Values estimated by a neural network for real and hypothetical materials:

ML-r2SCAN+rVV10 run on Ba₂CsS₅U in Immm, evaluated at temperature T = 300 K finished: median group velocity v_g of the heat carriers = 1.83 km s⁻¹
ML-r²SCAN run on Al₂₂Ba₁₆Cu₂₈Ir₂Sn₇ in P4̄m2 finished: volume-normalized absorption cross section of a small nanosphere in water (700–1350 nm) = 5.77 μm²/μm³
ML-r2SCAN+rVV10 and r2SCAN run on Cd₂OS in I4̄2d finished: hole polaron effective mass = 1.10 m₀
ML-r²SCAN run on Ta4Nb7FeCu in P4/mmm finished: average interband contribution to Im(ε) in the 800–2500 nm range = 58.3